Surrogate-model predictions

- InTe(100) grown on YSb(100): estimated r2SCAN+rVV10 work of separation 0.97 J/m²
- Pd(110) grown on LiH(100): estimated r2SCAN+rVV10 (remark: this method failed a lab check: work of separation) work of separation 1.96 J/m²